Machine-learning estimates, not calculations

hexagonal La2O3, C_O-F_O complex by ML-predicted HSE06 (remark: shallow levels aren't counted) → depth of the +1/0 level below the CBM 2.33 eV
2H-WS2 (space group P63/mmc), complex of Al at a W site and a Mo_W substitution by estimated HSE06 (remark: shallow levels aren't counted) → transition level above valence band (-1/-2) 0.54 eV
ZB InP, V_In defect with a single N interstitial as its nearest neighbour by surrogate HSE06 (remark: shallow levels aren't counted) → -1/-2 level below the conduction band minimum 0.41 eV
rutile GeO2, C on O's site next to Cd on Ge's site by ML-HSE06 → binding energy (positive if they attract) (C_O(+4) + Cd_Ge(-2) → C_O–Cd_Ge(+2)) 4.51 eV